All values below are estimates from a machine-learned model of what the named method would give, not calculations or measurements. Some random noise has been added.

Result for the nearest-neighbour pair of Si at a site normally held by As and Mg on the Ga sublattice in GaAs (F-43m) (remark: all defects neutral), surrogate HSE06 level, binding energy: -0.1 eV.
Q: What is the surrogate HSE06 complex binding energy (sum of the two neutral formation energies minus that of the neutral pair) for wurtzite ZnO containing one Se atom in place of a host O atom and Al at an interstitial site as nearest neighbours? A: -0.6 eV.
Our surrogate HSE06 estimate of the defect-defect binding energy for Si on the Ti sublattice with the Sb-on-O substitution as its nearest neighbour in anatase TiO2 (remark: all defects neutral) is 0.7 eV.
Evaluating the binding energy of the added interstitial for one C atom in an interstitial position held at a dopant-vacancy complex of composition Se3V in Ge (remark: all defects neutral) with surrogate HSE06 gives 1.0 eV.
The surrogate HSE06 result for the pairing energy (isolated neutral defects minus neutral pair, positive if bound) of a single Pt atom replacing Ge immediately neighbouring interstitial Nb in SiGe is 1.98 eV.
Note that the surrogate HSE06 defect binding energy (pair and separate parts all uncharged, positive means bound) for one P atom in place of a host Ge atom next to S substituting for Ge in SiGe, ordered as zinc blende (the real alloy is random) is about 0.69 eV.
Using surrogate r2SCAN, we find that the dopant segregation energy (best interface site relative to the semiconductor interior, negative if the interface is preferred) for S occupying one Si site at the interface that Si(111) forms with Mo8P5 (remark: an idealized interface) is about -3.2 eV.
